Surrogate-model predictions for possibly hypothetical materials.

Formula  Space group  System  Functional  Remark  Result
GaAs0.3125Sb0.6875/In0.8125Ga0.1875P on InP(001)  -  -  ML-HSE06 + SOC  this method failed a lab check  valence band offset (first layer relative to the second layer) 0.94 eV
a-Al0.09Ge0.85Si0.06  -  -  ML-r²SCAN  a learned potential made the glass  energy of formation from the elements 0.15 eV/atom
La3Pd4V4  Immm  (001) surface  ML-r²SCAN  -  surface energy γ 1.17 J/m2
Pb3Ta on a-HfO2  -  -  ML-r²SCAN  a learned potential made the glass; this method failed a lab check  effective work function (EWF) 4.14 eV